Surrogate-model predictions for real and hypothetical materials.

crystal; space group; case; method; result
Mg2SiGeP2N2; P21; at 300 K; ML-r2SCAN meta-GGA; isotope-pure lattice thermal conductivity (LTC) 31 W/m-K
Al2CoTi6; P-62m; -; ML-r2SCAN meta-GGA; predicted band gap 0.0 eV